ML-DFT-r2SCAN predicts that the (101) surface of Y3CuAl4 (#59) has a work function of 3.37 eV. ML-r2SCAN+rVV10 with HSE06 band edges gives hexagonal LaGa2(10-11) on tetragonal MgSiAs2(100) (remark: this method failed a lab check) a Φ_Bn of 0.76 eV.